Estimates for ideal, clean interfaces

Calculations on TiC(100) on a Nb$_{2}$B$_{3}$(010) substrate with ML-r²SCAN+rVV10 yield a work of separation of 3.42 J/m².

With ML-r²SCAN+rVV10, we obtain for CrB(010) on a CoPt(001) substrate a work of separation of 5.56 J/m².

Calculations on TaS$_{2}$(0001) on a Sr$_{3}$P$_{4}$(010) substrate with ML-r²SCAN+rVV10 (remark: this method failed a lab check: work of separation) yield a work of separation of 1.04 J/m².

Calculations on Pmc21 AlInN2(010) [wurtzite (10-10)] on I41/amd CaCrO4(110) with ML-r²SCAN+rVV10 yield a work of separation of 0.92 J/m².

With ML-r²SCAN+rVV10, we obtain for LiGa(111) on a RuO$_{2}$(100) substrate a work of separation of 2.6 J/m².

With ML-r²SCAN+rVV10, we obtain for GaP(110) on a Si$_{2}$N$_{2}$O(110) substrate a work of separation of 1 J/m².

Calculations on polar orthorhombic ZrO$_{2}$(100) on a MgTe$_{2}$(100) substrate with ML-r²SCAN+rVV10 yield a work of separation of 0.64 J/m².

With ML-r²SCAN+rVV10, we obtain for Zr$_{5}$Si$_{3}$(10$\bar{1}$0) on a Ta$_{3}$Al$_{2}$C(110) substrate a work of separation of 3.7 J/m².

With ML-r²SCAN+rVV10, we obtain for tetragonal BaS3(001) covered by tetragonal K2PtCl4(001) a work of separation of 0.22 J/m².

Calculations on CaBr$_{2}$(110) on a zinc-blende BN(110) substrate with ML-r²SCAN+rVV10 yield a work of separation of 0.25 J/m².

With ML-r²SCAN+rVV10, we obtain for AlAs(111)B on a Nd$_{2}$O$_{3}$(0001) substrate a work of separation of 1.33 J/m².

With ML-r²SCAN+rVV10, we obtain for Pt$_{2}$Si$_{3}$(0001) on a La$_{4}$O$_{4}$Se$_{3}$(100) substrate (remark: this method failed a lab check: work of separation) a work of separation of 1.09 J/m².

Calculations on Im-3m Mo(110) on Ccce AuSn4(001) with ML-r²SCAN+rVV10 yield a work of separation of 2.93 J/m².

With ML-r²SCAN+rVV10, we obtain for Pm-3n W(100) on Pm-3m MgAu(110) a work of separation of 3.14 J/m².

With ML-r²SCAN+rVV10, we obtain for HfGeO$_{4}$(001) (scheelite structure) with a Sr(111) overlayer (remark: this method failed a lab check: a work of adhesion's change between two substrates) a work of separation of 2.33 J/m².

Calculations on Fm-3m NiSi2(110) on Cmcm YGe3(010) with ML-r²SCAN+rVV10 yield a work of separation of 2.41 J/m².

With ML-r²SCAN+rVV10, we obtain for Ni$_{3}$Sn$_{4}$(20$\bar{1}$) on a Ti$_{2}$GaN(0001) substrate a work of separation of 3.77 J/m².

Calculations on Ag$_{3}$Sn(021) on a Ti$_{5}$Te$_{4}$(110) substrate with ML-r²SCAN+rVV10 yield a work of separation of 0.85 J/m².

With ML-r²SCAN+rVV10, we obtain for CoGa$_{3}$(001) on a HoMg(100) substrate a work of separation of 3.17 J/m².

With ML-r²SCAN+rVV10, we obtain for AuZn(110) on a β-Co(110) substrate a work of separation of 3.22 J/m².

With ML-r²SCAN+rVV10, we obtain for Pm-3m NdHg(111) on P-3m1 Ta2C(01-11) a work of separation of 2.38 J/m².

Calculations on Nb$_{5}$N$_{6}$(10$\bar{1}$2) on a TiSe(10$\bar{1}$0) substrate with ML-r²SCAN+rVV10 yield a work of separation of 1.29 J/m².

With ML-r²SCAN+rVV10, we obtain for ScPt(110) on a NaBr(110) substrate (remark: this method failed a lab check: work of separation) a work of separation of 0.65 J/m².

Calculations on KBiS$_{2}$(11$\bar{2}$0) on a Cu$_{2}$CdGeTe$_{4}$(110) substrate with ML-r²SCAN+rVV10 yield a work of separation of 0.71 J/m².

With ML-r²SCAN+rVV10, we obtain for A15 W(100) on a MnAs(10$\bar{1}$1) substrate a work of separation of 3.56 J/m².

Calculations on Li$_{3}$N(10$\bar{1}$0) on a GaS(0001) substrate with ML-r²SCAN+rVV10 yield a work of separation of 0.41 J/m².

With ML-r²SCAN+rVV10, we obtain for GeS$_{2}$(001) on a CsN$_{3}$(100) substrate a work of separation of 0.24 J/m².

With ML-r²SCAN+rVV10, we obtain for P63/mmc Cr2AlC(0001) on Pnma LaFeO3(110) (remark: this method failed a lab check: work of separation) a work of separation of 2.1 J/m².

Calculations on LuPd(111) on a CuAu$_{3}$(111) substrate with ML-r²SCAN+rVV10 yield a work of separation of 3.2 J/m².

With ML-r²SCAN+rVV10, we obtain for Hf(0001) on a TiGe$_{2}$(001) substrate a work of separation of 3.75 J/m².

Calculations on Fm-3m YPo(100) on Pm-3m VTc(100) with ML-r²SCAN+rVV10 yield a work of separation of 2.46 J/m².

Calculations on body-centered cubic W(110) on a Ho(10$\bar{1}$0) substrate with ML-r²SCAN+rVV10 yield a work of separation of 3.56 J/m².